Estimates, from a fitted model

For each compound: ML-estimated volume per atom V₀ [Å³]; ML-estimated Debye characteristic temperature [kelvin]; ML-estimated formation enthalpy per atom [eV atom⁻¹]; ML-estimated thermal conductivity [W m⁻¹ K⁻¹]
Ba₅Ir₁₆ 19.38 160 -0.17 8.2
Ti₃S₆Hg 20.3 270 -1.28 1.38
Eu₂Co(SeO₄)₂(TiO₃)₂ 13.09 390 -2.29 2.29
Ca3Te4O11 16.52 280 -2.02 2.08
Yb₂PtH₆ 10.44 280 -0.62 7.3
C₁₅H₄Fe₁.₅Bi₀.₅O₆S₂ 14.79 260 -0.22 3.23
RbZnPtO₃F 14.80 280 -1.54 2.19
Mn₂Na₂Te₃ 29.0 170 -0.77 1.26
CsV2NbO8 16.76 310 -2.56 1.82
K₂CsVS₄ 30.6 180 -1.31 0.93
Cu₂PS₃ 18.06 310 -0.33 2.13
rhombohedral LuAl₃Bi₄O₁₂ (#155) 13.02 360 -2.38 1.66
K₂VFe₂Ag₃S₈ 23.0 210 -0.72 0.84
LaO₂P₂YZn₂ 17.41 390 -2.08 2.79
Cu₂InBrO₃ 15.21 270 -1.11 3.49
LaCl 26.8 230 -1.88 24.4
orthorhombic Al₃.₆₈Fe₀.₃₂Ga₂O₉ (#55) 9.47 750 -2.96 7.8
rhombohedral SrMoH₆ (#148) 10.28 340 -0.21 2.60
B₄H₈PONCl₄ 14.04 240 -0.69 1.56
BV6OFe5 11.43 530 -0.51 7.7
orthorhombic Er₂BiCuS₅ (#62) 21.9 250 -1.40 0.79
CoCu₂Br 16.66 210 -0.16 12.1
Cs3Ta2V11P 20.9 220 -0.09 5.1
SrInPd 24.8 210 -0.67 28.0
LaPtSr 31.7 160 -0.79 9.9
Sb₇Se₇.₅Te₀.₅F₃₅ 17.88 180 -1.92 0.92
S₆Ir₂O₂₁ 13.19 300 -1.16 4.73
Re₃TlS₄Br₂ 23.9 150 -0.60 1.58
Al₄SiI₆ 35.5 140 -0.60 1.02
Ti₅Ge₄ 16.01 440 -0.73 3.66
LaGa₃(InO₃)₄ 12.26 440 -2.27 3.87
KNdGa4S8 23.2 260 -1.28 1.06